Machine-learning estimates, not calculations

formula & space group & system & theory & remark & result \\
\hline
rutile SnO2 & - & N_O-H_i complex & ML-predicted HSE06 & shallow levels aren't counted & transition level below conduction band (+5/+1) 2.39 eV \\
polar orthorhombic HfO2 & - & Ca_Hf-Li_i complex & ML-HSE06 & shallow levels aren't counted & transition level below conduction band (-1/-3) 0.29 eV \\
zinc-blende CdTe & - & Cr_i-N_i pair & ML-predicted HSE06 & shallow levels aren't counted & distance of the +1/0 level below the conduction band 0.67 eV \\
3C-SiC & F-43m & extra, interstitial Mn atom beside a H atom at an interstitial site & estimated HSE06 & shallow levels aren't counted & energy of the +1/0 transition below the conduction band bottom 0.57 eV \\
monoclinic ZrO2 & - & Fe_Zr-Na_Zr complex & ML-HSE06 & shallow levels aren't counted & energy of the -2/-4 transition below the conduction band bottom 3.12 eV \\
zinc-blende AlAs & - & N_As substitutional defect next to the Cu_Al substitutional defect & ML-estimated HSE06 & shallow levels aren't counted & depth of the -1/-2 level below the CBM 1.16 eV \\
α-Al2O3 & - & Fe_Al-Li_i complex & ML-HSE06 & shallow levels aren't counted & 0/-1 transition level relative to the CBM (downward) 1.37 eV \\
hexagonal La2O3 & - & N_O-Ta_La pair & estimated HSE06 & shallow levels aren't counted & depth of the +6/+5 level below the CBM 3.9 eV \\
zinc-blende GaP & - & C on P's site next to interstitial C & ML-estimated HSE06 & shallow levels aren't counted & E_C − ε(0/-1) 1.09 eV \\
zinc-blende GaSb & - & Zn on Ga's site next to interstitial Ni & ML-predicted HSE06 & shallow levels aren't counted & charge transition level (0/-1) below the conduction band minimum 0.63 eV \\
bulk 2H-WSe2 & - & extra, interstitial F atom beside Ti at a W site & ML-estimated HSE06 & shallow levels aren't counted & transition level below conduction band (-2/-3) 0.31 eV \\
β-Si3N4 & - & B_Si substitution next to a S_N substitution & ML-predicted HSE06 & shallow levels aren't counted & transition level below conduction band (+1/0) 5.65 eV \\
bulk hexagonal BN & - & nearest-neighbor pair of a missing boron atom and fluorine substituting for nitrogen & ML-predicted HSE06 & shallow levels aren't counted & -1/-2 level below the conduction band minimum 0.92 eV \\
hafnon, HfSiO4 & - & first-neighbour pair formed by La on the Hf sublattice and the V_O defect & surrogate HSE06 & shallow levels aren't counted & distance of the -1/-2 level below the conduction band 0.58 eV \\
α-quartz SiO2 & - & nearest-neighbour pair of Se substituting for O and the Te_O substitutional defect & ML-predicted HSE06 & shallow levels aren't counted & +2/+1 transition level relative to the CBM (downward) 6.05 eV \\
HfZrO4 & Pc & nearest-neighbour pair of interstitial C and one Ti atom in place of a host Hf atom, an ordered alloy & estimated HSE06 & shallow levels aren't counted & charge transition level (0/-2) below the conduction band minimum 1.84 eV \\